Neural-network predictions for known or invented materials (not first-principles results).

1. NiIn2GeO6 [R3]: ML-r²SCAN+U distance to the next conduction band of its spin 2.1 eV